Properties predicted by machine learning (not simulated directly).

When CaNaAs₃O₉ in P-6c2, no. 188 is calculated with ML-DFT-r2SCAN, the minimum lattice thermal conductivity is 1.08 W/(m K).
When AuFeZr in Cmcm, no. 63 is calculated with ML-DFT-r2SCAN (remark: probably metallic, and in good metals electrons carry most of the heat), the minimum lattice thermal conductivity is 0.684 W/(m K).
We ran ML-DFT-r2SCAN on Rh₃GdN in Pm, no. 6 (remark: probably metallic, and in good metals electrons carry most of the heat) and found that its minimum lattice thermal conductivity is 0.90 W/(m K).
We ran ML-DFT-r2SCAN on gallium antimonate in Cmmm, no. 65 and found that its minimum lattice thermal conductivity is 1.79 W/(m K).
When RuPt3 in I4/mmm is calculated with ML-DFT-r2SCAN (remark: probably metallic, and in good metals electrons carry most of the heat), the minimum lattice thermal conductivity is 0.87 W/(m K).
We ran ML-DFT-r2SCAN on In₁₁GaSn₅B₂Ir₄ in P-6m2, no. 187 (remark: probably metallic, and in good metals electrons carry most of the heat) and found that its minimum lattice thermal conductivity is 0.525 W/(m K).
We ran ML-DFT-r2SCAN on As₂CsS in R3m, no. 160 and found that its minimum lattice thermal conductivity is 0.307 W/(m K).
We ran ML-DFT-r2SCAN on Ga₃Sc₂Ca in P4/mmm, no. 123 (remark: probably metallic, and in good metals electrons carry most of the heat) and found that its minimum lattice thermal conductivity is 0.757 W/(m K).